Properties predicted by machine learning for real and hypothetical materials.

Calculations on monoclinic NdTaO4 (neodymium orthotantalate) (C2/c, No. 15) with ML-DFT (r2SCAN) yield a Poisson's ratio σ of 0.305.
With ML-DFT (r2SCAN), we obtain for tetragonal ThRu2Bi2 (P4/nmm, No. 129) a Poisson's ratio σ of 0.397.
With ML-DFT (r2SCAN), we obtain for tetragonal Ti2NiPdRu2Ge2 (P-4m2, No. 115) a Poisson's ratio σ of 0.371.
With ML-DFT (r2SCAN), we obtain for cubic RhSnMn2 (Fm-3m, No. 225) a Poisson's ratio σ of 0.370.